Surrogate-model predictions for materials that may not exist (not simulated directly)

1. hexagonal TbOsPb [P6₃mc, no. 186]: ML-r²SCAN plasma frequency 3.07 eV
2. tetragonal ordered SiTe₁.₅Se₀.₅ [I4₁cd, no. 110]: ML-HSE estimated band gap 1.74 eV